Estimated by a model fitted to DFT

| Formula | Space group | Case | Functional | Binding energy for neutral pair from neutral constituents (positive means attraction) [eV] |
|---|---|---|---|---|
| polar orthorhombic HfO2 | Pca21, no. 29 | P–Si complex (P_O–Si_Hf) | ML-HSE | 1.75 |